Rough figures, taken from calculations and perturbed at random

crystal; system; method; pair binding energy (Ti_Hf(-1) + Y_Hf(-1) → Ti_Hf–Y_Hf(-2)) [eV]
polar orthorhombic HfO2; titanium in place of one hafnium atom next to yttrium on the hafnium site; approximate HSE06; -0.21